Machine-learning estimates, not calculations

Calculations on the Zr-Nb pair (Zr_Hf–Nb_Hf) in monoclinic HfO2 with estimated HSE06 yield a binding energy of the complex (positive means attraction) for neutral pair from neutral constituents of 0 eV.
Calculations on C on Al's site next to Ni on Al's site in theta-Al2O3 (space group C2/m) with surrogate HSE06 yield a binding energy of the complex (positive means attraction) for C_Al⁻ + Ni_Al²⁻ -> (C_Al–Ni_Al)³⁻ of 0.34 eV.